Values estimated by a neural network (not simulated directly)

V$_{3}$Bi on top of amorphous Al$_{2}$O$_{3}$ | ML-r²SCAN (remark: a learned potential made the glass) | work of adhesion W$_{ad}$ for rigid separation 0.4 J m⁻²
CaBi on top of amorphous ZrO$_{2}$ | ML-r²SCAN (remark: a learned potential made the glass) | work of adhesion W$_{ad}$ for rigid separation 2.0 J m⁻²
Co3Be on amorphous SiO2 | ML-r²SCAN (remark: a learned potential made the glass) | work of adhesion W$_{ad}$ for rigid separation 1.3 J m⁻²
VZr on amorphous HfSiO4 with 7 O/nm² between them | ML-r²SCAN (remark: a learned potential made the glass) | work of adhesion W$_{ad}$ for rigid separation 2.0 J m⁻²
YIr on top of amorphous ZrO$_{2}$ | ML-r²SCAN (remark: a learned potential made the glass) | work of adhesion W$_{ad}$ for rigid separation 3.6 J m⁻²
OsMo on top of amorphous HfO$_{2}$ | ML-r²SCAN (remark: a learned potential made the glass) | work of adhesion W$_{ad}$ for rigid separation 2.8 J m⁻²
AlSi3 on amorphous HfSiO4 | ML-r²SCAN (remark: a learned potential made the glass) | work of adhesion W$_{ad}$ for rigid separation 1.5 J m⁻²
Pb$_{3}$Ag on top of amorphous ZrO$_{2}$ | ML-r²SCAN (remark: a learned potential made the glass) | work of adhesion W$_{ad}$ for rigid separation 0.2 J m⁻²
crystalline AuRe on amorphous Al2O3 with 4.5 O/nm² between them | ML-r²SCAN (remark: a learned potential made the glass) | work of adhesion W$_{ad}$ for rigid separation 1.8 J m⁻²
crystalline OsRu on amorphous HfO2 | ML-r²SCAN (remark: a learned potential made the glass) | work of adhesion W$_{ad}$ for rigid separation 1.6 J m⁻²
crystalline Ru$_{3}$Tc on top of amorphous HfSiO$_{4}$ | ML-r²SCAN (remark: a learned potential made the glass) | work of adhesion W$_{ad}$ for rigid separation 1.1 J m⁻²
MnSi$_{3}$ on top of amorphous ZrO$_{2}$, interfacial oxygen 2 nm⁻² | ML-r²SCAN (remark: a learned potential made the glass) | work of adhesion W$_{ad}$ for rigid separation 2.7 J m⁻²
SnHf on amorphous HfO2 | ML-r²SCAN (remark: a learned potential made the glass) | work of adhesion W$_{ad}$ for rigid separation 1.8 J m⁻²
Ru$_{3}$Tl on top of amorphous HfO$_{2}$, interfacial oxygen 7 nm⁻² | ML-r²SCAN (remark: a learned potential made the glass) | work of adhesion W$_{ad}$ for rigid separation 2.1 J m⁻²
FeSr on top of amorphous Al$_{2}$O$_{3}$ | ML-r²SCAN (remark: a learned potential made the glass) | work of adhesion W$_{ad}$ for rigid separation 2.1 J m⁻²
crystalline MoNb on amorphous Al2O3 | ML-r²SCAN (remark: a learned potential made the glass) | work of adhesion W$_{ad}$ for rigid separation 2.5 J m⁻²
crystalline MoC on top of amorphous Al$_{2}$O$_{3}$, interfacial oxygen 7 nm⁻² | ML-r²SCAN (remark: a learned potential made the glass) | work of adhesion W$_{ad}$ for rigid separation 1.8 J m⁻²
Lu$_{3}$Si on top of amorphous Al$_{2}$O$_{3}$ | ML-r²SCAN (remark: a learned potential made the glass) | work of adhesion W$_{ad}$ for rigid separation 3.8 J m⁻²
crystalline Ru$_{3}$Tc on top of amorphous HfO$_{2}$ | ML-r²SCAN (remark: a learned potential made the glass) | work of adhesion W$_{ad}$ for rigid separation 1.8 J m⁻²
crystalline Nb$_{3}$MoC$_{4}$ on top of amorphous Al$_{2}$O$_{3}$, interfacial oxygen 7 nm⁻² | ML-r²SCAN (remark: a learned potential made the glass) | work of adhesion W$_{ad}$ for rigid separation 1.8 J m⁻²
crystalline NbC on top of amorphous HfSiO$_{4}$, interfacial oxygen 2 nm⁻² | ML-r²SCAN (remark: a learned potential made the glass) | work of adhesion W$_{ad}$ for rigid separation 2.0 J m⁻²
Ni$_{3}$La on top of amorphous HfO$_{2}$ | ML-r²SCAN (remark: a learned potential made the glass) | work of adhesion W$_{ad}$ for rigid separation 2.5 J m⁻²
crystalline MoAlN$_{2}$ on top of amorphous HfO$_{2}$, interfacial oxygen 4.5 nm⁻² | ML-r²SCAN (remark: a learned potential made the glass) | work of adhesion W$_{ad}$ for rigid separation 4.6 J m⁻²
largely disordered La$_{3}$Pb on top of amorphous Al$_{2}$O$_{3}$, interfacial oxygen 4.5 nm⁻² | ML-r²SCAN (remark: a learned potential made the glass) | work of adhesion W$_{ad}$ for rigid separation 3.2 J m⁻²
crystalline RuTa on top of amorphous HfO$_{2}$, interfacial oxygen 7 nm⁻² | ML-r²SCAN (remark: a learned potential made the glass) | work of adhesion W$_{ad}$ for rigid separation 2.9 J m⁻²
Ru$_{3}$Rh on top of amorphous HfSiO$_{4}$ | ML-r²SCAN (remark: a learned potential made the glass) | work of adhesion W$_{ad}$ for rigid separation 1.0 J m⁻²
NbRe on top of amorphous Al$_{2}$O$_{3}$ | ML-r²SCAN (remark: a learned potential made the glass) | work of adhesion W$_{ad}$ for rigid separation 2.7 J m⁻²
Ca$_{3}$Rh on top of amorphous SiO$_{2}$ | ML-r²SCAN (remark: a learned potential made the glass) | work of adhesion W$_{ad}$ for rigid separation 2.5 J m⁻²
largely disordered TiZr on top of amorphous Al$_{2}$O$_{3}$ | ML-r²SCAN (remark: a learned potential made the glass) | work of adhesion W$_{ad}$ for rigid separation 4.4 J m⁻²
crystalline VC on amorphous ZrO2 with 2 O/nm² between them | ML-r²SCAN (remark: a learned potential made the glass) | work of adhesion W$_{ad}$ for rigid separation 3.3 J m⁻²
crystalline Hf$_{3}$ZrC$_{4}$ on top of amorphous Al$_{2}$O$_{3}$ | ML-r²SCAN (remark: a learned potential made the glass) | work of adhesion W$_{ad}$ for rigid separation 1.5 J m⁻²
crystalline Os3Nb on amorphous ZrO2 | ML-r²SCAN (remark: a learned potential made the glass) | work of adhesion W$_{ad}$ for rigid separation 2.9 J m⁻²